ML-hybrid DFT (HSE06) predicts that SrPt(AsO4)2 (C2/m) has a high-frequency relative permittivity of 3.6.
ML-r²SCAN+D3 gives amorphous Ge0.02Si0.12As0.25Te0.33Se0.28 (remark: a learned potential made the glass) an estimated E_gap (excl. tail states) of 1.4 eV.